# Predictions of a model fitted to DFT for real and hypothetical materials (not first-principles results)

[ML-DFT (r2SCAN)] silicon boron phosphorus oxide glass (Si0.85B0.08P0.07O1.995) (remark: a learned potential made the glass): static dielectric constant = 3.80
[ML-DFT (r2SCAN)] orthorhombic ordered W0.5Mo0.5Ta (Immm, orthorhombic), (101)-oriented surface: surface energy = 3.32 J/m2